Neural-network predictions for possibly hypothetical materials (not calculations):

monoclinic Ca3Dy9Ta2O16 (space group Cm) by ML-HSE06 hybrid DFT (remark: 4f levels left out) -> predicted direct band gap 1.14 eV
monoclinic CsAsTe3 (space group P2_1/c) by ML-HSE06 hybrid DFT -> predicted direct band gap 1.16 eV
triclinic O28H26N4NiS4 (space group P-1) by ML-r²SCAN+rVV10 -> predicted direct band gap 3.50 eV
tetragonal LiSrAgGeS4 (space group I-4) by ML-HSE06 hybrid DFT -> predicted direct band gap 2.61 eV
orthorhombic K2InMoF6 (space group Pmmn) by ML-r²SCAN+U -> predicted direct band gap 3.46 eV
rhombohedral CdFePuO6 (space group R-3m) by ML-r²SCAN+U -> predicted direct band gap 1.52 eV
orthorhombic Cs2HfTiAg2O6 (space group P2_12_12_1) by ML-r²SCAN+rVV10 -> predicted direct band gap 2.90 eV
rhombohedral CsBe2CoF8 (space group R-3m) by ML-HSE06 hybrid DFT -> predicted direct band gap 4.35 eV
CoScZrO5 (space group P21/c) by ML-HSE06 hybrid DFT -> predicted direct band gap 3.39 eV
monoclinic Cs2BiPuSe4 (space group P2/m) by ML-r²SCAN+rVV10 -> predicted direct band gap 0.88 eV
monoclinic Rb7Mn3Co3Cl19 (space group P2_1/m) by ML-r²SCAN+U -> predicted direct band gap 2.98 eV
orthorhombic BaSr(PO4)Cl (space group P2_12_12_1) by ML-r2SCAN meta-GGA -> predicted direct band gap 6.05 eV
trigonal LiTlNbCl6 (space group P-31c) by ML-HSE06 hybrid DFT -> predicted direct band gap 1.68 eV
tetragonal La2Zn2PAsO2 (space group P4mm) by ML-HSE06 hybrid DFT -> predicted direct band gap 1.30 eV
hexagonal Li3YCl6 (space group P6_3/mcm) by ML-HSE06 hybrid DFT -> predicted direct band gap 6.30 eV
P23H45N3O3 (space group P1) by ML-HSE06 hybrid DFT -> predicted direct band gap 2.33 eV
monoclinic NaZn3(CO3)4 (space group C2) by ML-HSE06 hybrid DFT -> predicted direct band gap 0.89 eV
Mn2ZnAgCl7 (space group R-3m) by ML-r²SCAN+rVV10 -> predicted direct band gap 3.14 eV
monoclinic RbTi6(CN2)2F21 (space group C2) by ML-r²SCANh -> predicted direct band gap 3.81 eV
triclinic C6H16Br2O10Te2V2 (space group P-1) by ML-r²SCAN+rVV10 -> predicted direct band gap 3.10 eV
triclinic B8H11N5 (space group P-1) by ML-HSE06 hybrid DFT -> predicted direct band gap 5.16 eV
monoclinic Rb4AsF3 (space group P2_1) by ML-HSE06 hybrid DFT -> predicted direct band gap 1.66 eV
tetragonal RaFAt (space group P4/nmm) by ML-HSE06 hybrid DFT -> predicted direct band gap 4.40 eV
hexagonal PF3 (space group P6_3mc) by ML-r²SCAN+rVV10 -> predicted direct band gap 6.32 eV
monoclinic ZnMnTi(AsO4)3 (space group Cc) by ML-r²SCAN+U -> predicted direct band gap 1.18 eV
Ba2Li6Er3MnWO16 (space group P-1) by ML-r²SCAN+U (remark: 4f levels left out) -> predicted direct band gap 1.29 eV
cubic LiVRuSi (space group F-43m) by ML-GW (G0W0 from r²SCAN) -> predicted direct band gap 0.98 eV
trigonal CsLaSi2W2O12 (space group P-3) by ML-HSE06 hybrid DFT -> predicted direct band gap 4.68 eV
Te9H6EuF3O7 (space group P-1) by ML-r²SCAN+rVV10 -> predicted direct band gap 0.36 eV
tetragonal NaMg2AlTe4 (space group I-4) by ML-HSE06 hybrid DFT -> predicted direct band gap 3.18 eV
orthorhombic Hf2TiO6 (space group Pmma) by ML-r2SCAN meta-GGA -> predicted direct band gap 3.28 eV
monoclinic ZnMoF5 (space group P2_1/c) by ML-r²SCAN+U+rVV10 -> predicted direct band gap 3.51 eV